Estimated by a model fitted to DFT

{"formula": "tetragonal TaO2(100)/L12 Ni3Si(110)", "xc": "ML-estimated r2SCAN+rVV10", "work per unit area to separate the interface into two free surfaces [J/m²]": 2.01}
{"formula": "tetragonal CuAu(110)/orthorhombic NiGe(011)", "xc": "ML-estimated r2SCAN+rVV10", "work per unit area to separate the interface into two free surfaces [J/m²]": 2.36}
{"formula": "cubic NiMnSb(100)/rhombohedral TlErS2(0001)", "xc": "ML-estimated r2SCAN+rVV10", "remark": "this method failed a lab check: work of separation", "work per unit area to separate the interface into two free surfaces [J/m²]": 0.95}
{"formula": "P212121 As2O5(100) on Fm-3m BaO(100)", "xc": "ML-estimated r2SCAN+rVV10", "work per unit area to separate the interface into two free surfaces [J/m²]": 1.48}
{"formula": "Pd(111) on Hf-ended SrHfO3(010)", "xc": "ML-estimated r2SCAN+rVV10", "remark": "this method failed a lab check: a work of adhesion's change between two substrates", "reversible work per unit area to separate the interface into two free surfaces [J/m²]": 1.47}
{"formula": "CsCl-type NdHg(100)/fcc Th(100)", "xc": "ML-estimated r2SCAN+rVV10", "work per unit area to separate the interface into two free surfaces [J/m²]": 2.09}
{"formula": "fcc Pd(111)/cubic PbSe(111)", "xc": "ML-estimated r2SCAN+rVV10", "remark": "this method failed a lab check: work of separation", "work per unit area to separate the interface into two free surfaces [J/m²]": 1.4}
{"formula": "I41/amd HfSiO4(110) on Pnma ThSe2(100)", "xc": "ML-estimated r2SCAN+rVV10", "work per unit area to separate the interface into two free surfaces [J/m²]": 0.75}
{"formula": "hexagonal Nb2AlC(0001)/rhombohedral KHoS2(0001)", "xc": "ML-estimated r2SCAN+rVV10", "remark": "this method failed a lab check: work of separation", "work per unit area to separate the interface into two free surfaces [J/m²]": 0.42}
{"formula": "monoclinic LaTaO4(100)/cubic Cu3NbSe4(110)", "xc": "ML-estimated r2SCAN+rVV10", "work per unit area to separate the interface into two free surfaces [J/m²]": 0.76}
{"formula": "cubic TiN(100)/rhombohedral Ni3Se2(10-11)", "xc": "ML-estimated r2SCAN+rVV10", "work per unit area to separate the interface into two free surfaces [J/m²]": 1.3}
{"formula": "Co(0001) on BiOCl(001) (matlockite structure)", "xc": "ML-estimated r2SCAN+rVV10", "remark": "this method failed a lab check: a work of adhesion's change between two substrates", "reversible work per unit area to separate the interface into two free surfaces [J/m²]": 0.47}
{"formula": "tetragonal SnO2(100)/tetragonal AlInP2(100) [zincblende (110)]", "xc": "ML-estimated r2SCAN+rVV10", "work per unit area to separate the interface into two free surfaces [J/m²]": 1.78}
{"formula": "tetragonal Sm2O2Te(102)/cubic AgCl(100)", "xc": "ML-estimated r2SCAN+rVV10", "work per unit area to separate the interface into two free surfaces [J/m²]": 0.88}
{"formula": "hexagonal Ti2GaC(0001)/cubic Cs2TeBr6(100)", "xc": "ML-estimated r2SCAN+rVV10", "remark": "this method failed a lab check: work of separation", "work per unit area to separate the interface into two free surfaces [J/m²]": 0.71}
{"formula": "Zn(0001) on LaGaO3(100) (orthorhombic perovskite structure)", "xc": "ML-estimated r2SCAN+rVV10", "remark": "this method failed a lab check: a work of adhesion's change between two substrates", "reversible work per unit area to separate the interface into two free surfaces [J/m²]": 0.82}